## Hf<sub>5</sub>Si<sub>3</sub> on AlGaN<sub>2</sub>(10-10)
ML-r2SCAN with HSE06 band edges results
remark: this method failed a lab check
electron Schottky barrier: 1.45 eV

## In<sub>0.6875</sub>Ga<sub>0.3125</sub>As<sub>0.75</sub>P<sub>0.25</sub>/AlSb on InP(001)
ML-HSE06 with spin–orbit coupling results
remark: this method failed a lab check
valence-band offset (In<sub>0.6875</sub>Ga<sub>0.3125</sub>As<sub>0.75</sub>P<sub>0.25</sub> minus AlSb): -0.53 eV

## Ir<sub>5</sub>Sc<sub>3</sub> [Fdd2, No. 43]
ML-r²SCAN results
resistivity ρ at 300 K: 94 μΩ cm

## amorphous lanthanum zirconium magnesium hafnium oxynitride (La<sub>0.4</sub>Zr<sub>0.39</sub>Mg<sub>0.14</sub>Hf<sub>0.07</sub>O<sub>1.356</sub>N<sub>0.203</sub>)
ML-r2SCAN+rVV10 results
remark: a learned potential made the glass
Young modulus: 105 GPa

## (01-12)-oriented nickel fluosilicate surface [R-3, #148], from the bulk band edges
ML-HSE results
IP: 10.96 eV

## Pd<sub>2</sub>Co<sub>3</sub>P<sub>4</sub>O<sub>14</sub> [P-1, No. 2]
ML-r2SCAN+U and HSE06 results
static relative permittivity: 7.1

## Al<sub>8</sub>Y<sub>2</sub>SiTe<sub>2</sub>Se<sub>3</sub> [P1, No. 1]
ML-r²SCAN results
estimated band gap E<sub>g</sub>: 0.00 eV

## amorphous Nb<sub>0.62</sub>La<sub>0.24</sub>Hf<sub>0.1</sub>Al<sub>0.04</sub>O<sub>2.17</sub>
ML-r2SCAN+rVV10 results
remark: a learned potential made the glass
Young modulus: 80 GPa

## amorphous Te69La31 oxide
ML-r²SCAN results
remark: a learned potential made the glass
static relative permittivity: 18.1

## Zn<sub>3</sub>Ge [P-1, No. 2]
ML-r²SCAN results
compression modulus: 69 GPa

## VGdSe<sub>2</sub>S<sub>2</sub> [P-1, No. 2]
ML-HSE results
estimated band gap E<sub>g</sub>: 1.65 eV

## amorphous Sc50Si40B10 oxide
ML-r²SCAN results
remark: a learned potential made the glass
static relative permittivity: 9.9